Machine-learning estimates, not calculations

LaSn3(111)/Ba5Nb4O15(0001) interface; ML-estimated r2SCAN+rVV10 (remark: this method failed a lab check: work of separation); work of separation per unit area 0.6 J m⁻²
P6/mmm HfB2(11-20) on Fm-3m Al(100); ML-estimated r2SCAN+rVV10; work of separation per unit area 3.3 J m⁻²
TaTe4(100)/PrH2(110) interface; ML-estimated r2SCAN+rVV10; work of separation per unit area 1.3 J m⁻²
AuBr(001)/InSb(100) interface; ML-estimated r2SCAN+rVV10; work of separation per unit area 0.3 J m⁻²